Estimates, from a fitted model

For each compound: ML-estimated static dielectric constant; ML-estimated Debye temperature θ_D [kelvin]
RbZnI₃ (Pm3̄m, No. 221), 7.4, 115
AgTa₀.₄V₀.₆O₃, 33.8, 273
Al₁.₁₅Co₁.₈₅O₄, 9.3, 626
RbNaZn2O3, 9.8, 345
KClO₇H₆, 5.3, 303
MgNiO₂, 9.9, 735
SrGe(BO₃)₂, 8.9, 565
Bi₁₂Ge₀.₉₅Si₀.₀₅O₂₀, 42.4, 241
Ba₅Ta₄S₁₅, 38.4, 228
Ca2MgSi2S7, 10.3, 351
Ba₁₀(PO₄)₆(OLi)₂, 11.8, 360
CsZn₅As₅Ge, 15.6, 252
Er₂GeO₅, 11.0, 381
K₄Sn₂AuBr₁₁, 11.5, 134
ZnCaTa₂O₇, 29.4, 404
FeSm₂S₄, 18.7, 298
Ba₂TbCe₀.₀₀₅₄Sm₀.₀₁₂₆NbO₆.₀₄ (I4/m, No. 87), 40.1, 406
Ni₂Ta₂O₇, 17.6, 465
HgAlGeO₄(OH) (P2₁/c, No. 14), 9.5, 381
Ba₂LuTaO₆ (barium lutetium tantalate), 32.4, 422
NaGeInO4 (I-4), 7.9, 345
Sr₀.₉Ca₀.₁ZrO₃, 36.6, 549
SrTi₂CuS₆, 34.2, 312
MgTeNb₂O₈, 27.2, 392